Estimated by a model fitted to DFT

formula; space group; system; method; remark; result
monoclinic Ga2O3; -; Mo_Ga-Li_i associate; ML-predicted HSE06; shallow levels aren't counted; (2+/+) double donor level above the valence band 2.72 eV
GaN; -; F_N-Re_Ga associate; ML-predicted HSE06; shallow levels aren't counted; (2+/+) double donor level above the valence band 1.92 eV
3C-CSi; -; Cr_Si-Ge_Si associate; surrogate HSE06; shallow levels aren't counted; (+/0) donor level above the valence band 0.71 eV
CdTe; -; P_Te-Mn_i associate; surrogate HSE06; shallow levels aren't counted; (+/0) donor level above the valence band 0.7 eV
bixbyite In2O3; #206; Sn_In-Mn_i associate; surrogate HSE06; shallow levels aren't counted; (3+/2+) triple donor level above the valence band 1.56 eV
diamond cubic Si; Fd-3m; In on Si's site next to interstitial Mn; estimated HSE06; shallow levels aren't counted; (+/0) donor level above the valence band 0.84 eV
zinc-blende SiGe; F-43m; interstitial K next to interstitial Si, an ordered alloy; ML-predicted HSE06; shallow levels aren't counted; (3+/+) transition level above the valence band 0.12 eV
MgO; Fm-3m; B on Mg's site next to Lu on Mg's site; surrogate HSE06; shallow levels aren't counted; (2+/+) double donor level above the valence band 5.26 eV
θ-Al2O3; #12; P_O-Zn_Al associate; estimated HSE06; shallow levels aren't counted; (0/-) acceptor level above the valence band 3.11 eV
cubic BN; -; As_N-La_B associate; surrogate HSE06; shallow levels aren't counted; (4+/3+) transition level above the valence band 0.01 eV
HfSiO4; I41/amd; Br on O's site next to a vacancy of Hf; ML-HSE06; shallow levels aren't counted; (-/3-) transition level above the valence band 2.41 eV
baddeleyite-type HfO2; -; Mn_Hf-Co_i associate; surrogate HSE06; shallow levels aren't counted; (3-/4-) transition level above the valence band 5.66 eV
monoclinic O2Zr; #14; C_O-S_O associate; surrogate HSE06; shallow levels aren't counted; (4+/2+) transition level above the valence band 2.62 eV
ceria (CeO2); -; Si_O-H_i associate; surrogate HSE06; shallow levels aren't counted; (+/-) transition level above the valence band 2.68 eV
alpha-OSn; #129; As_Sn-Cl_O associate; surrogate HSE06; shallow levels aren't counted; (2+/0) transition level above the valence band 0.12 eV
ordered Hf0.5Zr0.5O2; #7; Ti_Zr-Be_i associate, ordered alloy; ML-predicted HSE06; shallow levels aren't counted; (2+/+) double donor level above the valence band 3.28 eV
wurtzite BeO; #186; Li_Be-V_O associate; ML-HSE06; shallow levels aren't counted; (-/3-) transition level above the valence band 9.02 eV
α-quartz O2Si; #154; P_O-S_O associate; surrogate HSE06; shallow levels aren't counted; (+/0) donor level above the valence band 3.67 eV
AlN; -; Fe_Al-Lu_Al associate; ML-predicted HSE06; shallow levels aren't counted; (+/0) donor level above the valence band 0.52 eV
zinc-blende InP; F-43m; Lu on In's site next to Ta on In's site; ML-HSE06; shallow levels aren't counted; (+/0) donor level above the valence band 1.19 eV
Si2N2O; Cmc21; Mg on Si's site next to a vacancy of Si; surrogate HSE06; shallow levels aren't counted; (+/0) donor level above the valence band 1.15 eV
2H-S2W; -; P_S-C_i associate; ML-estimated HSE06; shallow levels aren't counted; (+/-) transition level above the valence band 1.27 eV
2H-Se2W; -; Fe_W-I_Se associate; ML-estimated HSE06; shallow levels aren't counted; (+/-) transition level above the valence band 0.6 eV
O4SiZr; #141; C_Si-Ga_Si associate; ML-predicted HSE06; shallow levels aren't counted; (-/3-) transition level above the valence band 6.02 eV